Estimated by a model fitted to DFT

| Crystal | Symmetry | System | Theory | Remark | Result |
|---|---|---|---|---|---|
| 3C-SiC | F-43m | Cd on Si's site next to Ge on Si's site | ML-predicted HSE | - | E_bind (isolated defects minus complex) for Fermi level in the middle of the gap -0.06 eV |
| monoclinic HfO2 | - | copper-hydrogen pair (Cu(i)–H(i)) | ML-predicted HSE | - | E_bind (isolated defects minus complex) for neutral defects 3.17 eV |
| wurtzite AlN | P63mc | Mg on Al's site next to Sc on Al's site | ML-estimated HSE | - | E_bind (isolated defects minus complex) for Mg(Al)^{×} + Sc(Al)^{×} → (Mg(Al)-Sc(Al))^{×} 0.04 eV |
| HfZrO4 | Pc | antimony-manganese pair (Sb(Zr)–Mn(i)), chemically ordered alloy | ML-estimated HSE | shallow levels aren't counted | (+6/+5) defect level above the top of the valence band 0.77 eV |
| m-ZrO2 | - | lanthanum-lutetium pair (La(Zr)–Lu(Zr)) | ML-HSE | - | E_bind (isolated defects minus complex) for La(Zr)′ + Lu(Zr)′ → (La(Zr)-Lu(Zr))′′ -0.11 eV |